ML estimates (not calculations):

ML-r2SCAN+rVV10 shifted to the HSE06 gap predicts that Bi2Se2S in R-3m has a refractive index for 589 nm light polarised parallel to the c-axis of 4.74. ML-r²SCAN predicts that MgZn5InAgAu3 in P-42m has an absorption cross section per particle volume (C_abs/V) for a small sphere immersed in water, 400 to 700 nm of 12.3 μm²/μm³. ML-r2SCAN+U gives CaCuPt2O6 in Cmmm an estimated direct gap Eg^dir of 1.01 eV. ML-r²SCAN gives Zr2Al3 in Fdd2 a Poisson's ratio of 0.229. ML-r2SCAN+rVV10 and HSE06 predicts that Cs2Ag4PtCl10 in C2 has a wavenumber ν̃ of the most intense IR line of 311 cm^-1. ML-r²SCAN predicts that calcium nitride chloride (Ca2NCl) in R-3m (T/K = 300) has a polycrystalline lattice thermal conductivity (100 nm grain size) of 5.4 W m⁻¹ K⁻¹. ML-r2SCAN+U predicts that Am3Hf2O7 in Fmmm has a density of states at the Fermi energy of 0.192 per eV per atom. ML-r2SCAN+U+rVV10 gives CoAuCl6 in P-1 a 33 component of the elastic stiffness tensor in Voigt notation of 36 GPa. ML-r²SCAN predicts that NbMn6Se2 in Cm has an interband contribution to ε2 at 1.5 eV of 23.1. ML-r2SCAN+rVV10 shifted to the HSE06 gap predicts that C14H11BrO2S in P21 has a photon energy at which the direct absorption coefficient reaches 10 μm⁻¹ of 3.77 eV. ML-r2SCAN+rVV10 predicts that KUSe4 in P4/nbm has a mdh* of 3.85 mₑ. ML-r2SCAN+rVV10 gives Cu2GaZrSe4 in I-4 a vibrational free energy F_vib at T = 200 K of -5.5 meV per atom.